{"compound": "Zn2P2S6", "space_group": "C2/m", "method": "ML-r2SCAN+rVV10", "shear modulus G [GPa]": 21}
{"compound": "Sr2MgWO6", "space_group": "Fm-3m", "system": "(110) slab", "method": "ML-r²SCAN", "ionisation energy [eV]": 5.9}
{"compound": "amorphous Ba0.5Zr0.5O1.29N0.14 on GaN", "method": "ML-r2SCAN with hybrid band edges", "remark": "a learned potential made the glass; this method failed a lab check", "barrier height for electrons going from the semiconductor to the insulator [eV]": 1.5}
{"compound": "C24H26B4O6Se2", "space_group": "P-1", "method": "ML-r2SCAN+rVV10", "effective mass of electrons [m_0]": 4}
{"compound": "amorphous tin lutetium indium zirconium oxide (Sn0.37Lu0.28In0.21Zr0.14O1.755)", "method": "ML-r2SCAN+rVV10", "remark": "a learned potential made the glass", "Young's modulus [GPa]": 121}
{"compound": "KRb6Na2V3Se8O4", "space_group": "Fddd", "method": "ML-r2SCAN+rVV10", "hole effective mass mh* [m_0]": 3}
{"compound": "interface of AlAs with Cd0.25Mg0.75S0.9375Te0.0625, coherently strained to (001)-oriented In0.175Ga0.825As", "method": "ML-HSE06 with spin–orbit coupling", "remark": "this method failed a lab check", "barrier height for holes going from the first layer to the second layer [eV]": 1.3}
{"compound": "KLi3PbO4", "space_group": "P-1", "method": "ML-r²SCAN", "static εr": 10}
{"compound": "Ta-terminated Ta2N (10−11)/La (001) interface", "method": "ML-r2SCAN+rVV10", "remark": "this method failed a lab check", "work of separation [J/m2]": 3.1}
{"compound": "interface of In0.5Ga0.5As0.9375P0.0625 with CdS, coherently strained to (001)-oriented InP", "method": "ML-HSE06 with spin–orbit coupling", "remark": "this method failed a lab check", "barrier height for electrons going from the first layer to the second layer [eV]": 0.0}
{"compound": "Fe2AgMg3", "space_group": "P4/mmm", "method": "ML-r²SCAN", "shear modulus G [GPa]": 38}
{"compound": "R-3c CaCO3(21-34) on F-43m BN(100), fit 2", "method": "ML-r2SCAN+rVV10 with HSE06 band edges", "barrier height for holes going from the film to the substrate [eV]": -2.3}